crystal	symmetry	method	electron effective mass [m_e]
F6GeNaRb	P-1	ML-r²SCAN	0.66
GeLiO4Pt	Imma	ML-r2SCAN+U	1.05
CaSiN2 (calcium silicon nitride)	Cmce	ML-r²SCAN	1.08
barium calcium tin oxide (Ba5Ca2Sn2O13)	Pna21	ML-r²SCAN	2.25
lithium strontium nickel hydride (Li2SrNiH6)	C2/m	ML-r²SCAN	0.54
Fe6As4O15	Pmmm	ML-r²SCAN	10.9
C9H11Cl3O6Gd	P21/m	ML-r2SCAN+rVV10	18.6
Cd2ZnMoO6	I4/m	ML-r²SCAN	1.05
lithium praseodymium rhenium nitride (Li2PrReN4)	Pmn21	ML-r²SCAN	1.84
usovite-type Ba2CaCuF14V2	-	ML-r2SCAN+U	33
RbMnZrF7	Cmcm	ML-r2SCAN+U	18.3
NdTaO4	C2/c	ML-r²SCAN	1.35